## tetragonal Sr₄AlIn₂Ga₂Au₈ (space group P4mm)
ML-r2SCAN results
estimated band gap: 0.00 eV

## tetragonal Rh₄Pd₂In₂C (space group P4/mmm)
ML-r2SCAN results
B0: 200 GPa

## TiTe₂/1L MoSSe (S side down) contact
ML-r²SCAN+rVV10 results
work of separation without relaxation: 0.28 J/m²

## Fr3RbAg2P2 (space group Pm)
ML-r²SCAN+rVV10 results
effective mass of electrons: 0.34 m_0

## orthorhombic AgGaTeS (space group I2₁2₁2₁)
ML-r2SCAN results
G: 17.5 GPa

## tetragonal Y₅PdZn₄ (space group P-4n2)
ML-r2SCAN results
free-carrier plasma frequency: 3.46 eV

## (11-24)-oriented hexagonal Ba₂FeCuGe₂ surface (space group P-6m2)
ML-RPBE results
DFT (RPBE) adsorption energy for O*: -1.22 eV

## rhombohedral FrInGe₂Br₆ (space group R3)
ML-r²SCAN+rVV10 results
estimated band gap: 1.73 eV